# A fitted model's guesses for possibly hypothetical materials

Crystal  Space group  Method  in-plane (ab) electron effective mass [m_0]
Fr2ThF6  P-62m  ML-r2SCAN  0.54
Rb2KNp2O7  I4/mmm  ML-r2SCAN  1.83
KNbF6  R-3  ML-r2SCAN  27.4
Li2CaHfF8  I-4  ML-r2SCAN  24.2
RbBa3FeO6  R-3c  ML-r2SCAN  9.4
Y(OH)3  P63/m  ML-r2SCAN  0.69
LiInSiSe4  I-4  ML-r2SCAN+rVV10  0.31
RaSc2OsH8  P4_2/mmc  ML-r2SCAN  1.03
NaSbSeO  R3m  ML-r2SCAN  0.264
Na3MnNi3O8  R-3m  ML-r2SCAN+U  1.15
scheelite-type calcium selenate  -  ML-r2SCAN  0.55
Li6TaVS8  P-4m2  ML-r2SCAN  4.3
BaP2TeS8  R-3  ML-r2SCAN  1.08
K3Se2O  P-31m  ML-r2SCAN+rVV10  1.49
Y2Sc3InB2O12  I-4m2  ML-r2SCAN  0.84
MnSn4O5  I4  ML-r2SCAN+rVV10  0.44